Crystal, Symmetry, Theory, Remark, Result
Sc5Te2, Cmcm, ML-r2SCAN+rVV10, -, shear modulus 35.3 GPa
amorphous Ta0.56Mg0.23Zr0.21O2.05, -, ML-r2SCAN+rVV10, a learned potential made the glass, formation energy -3.17 eV/atom